# Estimates from a network trained on simulations for possibly hypothetical materials (not simulated directly)

compound & space group & system & functional & remark & result \\
\hline
Au2In2Ga & P21/m & - & ML-r2SCAN & - & compression modulus 76 GPa \\
Ima2 Sr2In2O5(100) on P63/mmc BN(0001) & - & - & ML-r2SCAN+rVV10 with HSE06 band edges & - & VBO (Sr2In2O5 relative to BN) 1.18 eV \\
Gd2IS & P63/mmc, #194 & - & ML-r2SCAN, quasi-harmonic to first order & - & direction-averaged linear expansion coefficient α_L(300 K) computed with the r2SCAN functional 15.0 10⁻⁶/K \\
Mo2NiRh & Pmmn, #59 & - & ML-r2SCAN & - & estimated E_g 0.00 eV \\
PdRh5Sc6 & Immm, #71 & - & ML-r2SCAN & - & compression modulus 145 GPa \\
AgIrO4Rh & P2/m, #10 & - & ML-r2SCAN & - & estimated E_g 0.00 eV \\
AgAu5Sb & P4/mmm, #123 & one gold and one antimony atom with their lattice sites swapped, charge: 0 & ML-r2SCAN & - & total energy change on exchanging the positions of two nearby atoms 0.45 eV \\
Fm-3m Ag(100) on P2/c ZnWO4(010) & - & - & ML-r2SCAN+rVV10 with HSE06 band edges & this method failed a lab check & φ_Bn 0.47 eV \\
interface of Al0.0625In0.9375As with Al0.1875Ga0.8125As0.125Sb0.875 (substrate: InAs(001)) & - & - & ML-HSE06 + spin-orbit coupling & this method failed a lab check & CBO (Al0.1875Ga0.8125As0.125Sb0.875 relative to In0.9375Al0.0625As) 0.83 eV \\
FeIrZn2 & I422, #97 & (3 2 1) face & ML-r2SCAN & - & work function 4.46 eV \\
O2Po & Pbcn, #60 & (1 1 0) face & ML-r2SCAN & - & ionization potential (IP) 5.58 eV \\
Co2Rh & Cmcm, #63 & (1 1 0) face & ML-r2SCAN & - & work function 4.54 eV \\
O12SiTa2VZr2 & R-3m, #166 & - & ML-HSE06 & - & ε_∞ 4.64 \\
Br3NaSn & Pnma, #62 & - & ML-HSE06 & - & ε_∞ 4.23 \\
YGe(010)/orthorhombic BaTiO3(100) interface & - & - & ML-r2SCAN+rVV10 with HSE06 band edges & this method failed a lab check & φ_Bn 0.24 eV \\
monolayer WS2 on TiS2 & - & - & ML-r2SCAN+rVV10 & - & rigid work of separation 0.28 J/m^2 \\
Al0.375Ga0.625As/AlAs on Zn0.125Cd0.875Se(001) & - & - & ML-HSE06 + spin-orbit coupling & this method failed a lab check & CBO (AlAs relative to Al0.375Ga0.625As) 0.13 eV \\
HILi2O & Pnma, #62 & I_i defect & ML-HSE06 & further charges may be stable & charge-state transition level (+1/0) referenced to the VBM 1.74 eV \\
Na2Li3FeO4 & Pnnm & - & ML-HSE06 & - & ε_∞ 2.98 \\
Ba2MnZrO6 & Fm-3m & - & ML-r2SCAN+U & - & compression modulus 170 GPa \\
Hf4V2O13 & R32 & - & ML-r2SCAN & - & ΔH_f -3.28 eV/atom \\
amorphous TaTe (atomic ratio Ta:Te = 30:70) & - & - & ML-r2SCAN+rVV10 & a learned potential made the glass & formation energy relative to the pure elements -0.25 eV/atom \\
Cu4P10Sn & R3m, #160 & C_P defect, growth conditions giving the lowest defect formation energy & ML-r2SCAN with HSE06 band edges & further charges may be stable & defect formation energy at mid-gap 2.12 eV \\
Ga2Hf2P4Se3Sn2 & I4/mcm, #140 & - & ML-HSE06 & - & estimated E_g 0.00 eV \\